Surrogate-model predictions for real and hypothetical materials:

Compound	Space group	Theory	Remark	Predicted volumetric deformation potential of the energy gap [eV]
FeYSrS4	P-1, no. 2	ML-r²SCAN	-	1.4
Ge2MoO4	Amm2, no. 38	ML-r²SCAN	-	1.5
Sn2CdMgP4	P-1, no. 2	ML-r²SCAN	-	-5.0
CeTa7Sb8O32	P-3	ML-r²SCAN	-	2.9
Bi2MgO4	P42/mbc, no. 135	ML-r²SCAN	-	3.0
Sn3Sm2Sr3O11	P-42m, no. 111	ML-r²SCAN	4f levels left out	-1.6
SrThO3 (strontium thorate)	R3c, no. 161	ML-r²SCAN	-	-2.5
Sn2TiS6	P42/mnm, no. 136	ML-r²SCAN	-	1.2